# Neural-network predictions for known or invented materials (not first-principles results)

Sb(0001) bonded to YAlO3(100) | ML-r2SCAN+rVV10 with HSE06 band edges | n-type barrier height 3.80 eV
Al2Mo2O7 in P4_222 | ML-r2SCAN+U | modulus of rigidity (G) 117 GPa
a-Zn0.7N0.3O1.15/Si3Ge | ML-r2SCAN with hybrid band edges (remark: a learned potential made the glass; this method failed a lab check) | conduction band offset ΔEc (positive if lower in the semiconductor) 0.05 eV
amorphous SiO2/HfO2 with an oxide layer of 50% Dy and 50% W | ML-r²SCAN (remark: a learned potential made the glass; this method failed a lab check; the HfO2 is largely crystalline) | threshold voltage shift -0.214 V
Sb(0001) on Ti5Si3(10−10) (Mn5Si3 structure) | ML-r2SCAN+rVV10 (remark: this method failed a lab check) | interfacial cleavage energy 1.42 J/m2
AlAs0.3125P0.6875/AlAs0.25P0.75 on InP(001) | ML-HSE06 + spin-orbit coupling (remark: this method failed a lab check) | conduction band offset ΔEc (positive if lower in the first layer) -0.01 eV
BaGa2O(BO3)2 (01-18) surface in R-3c, from the bulk band edges | ML-HSE06 | VBM depth below vacuum 7.95 eV
Sc5Al21RuO42 in P-1, Sc–Ru antisite pair, charge: 0 | ML-r²SCAN | close anti-site pair energy 1.08 eV
MgZn2Se2S in Cmc2_1 | ML-r2SCAN and r2SCAN+rVV10 | electronic part of the relative permittivity (εel) 5.23
SrCaCuO3 in C2/m, (100) surface, from the bulk band edges | ML-HSE06 | VBM depth below vacuum 3.90 eV
Cs2KGa3F12 in R-3m | ML-HSE06 | estimated bandgap 7.97 eV
CaZrCu2Se2 in P4/mmm | ML-r2SCAN+rVV10 | B0 81 GPa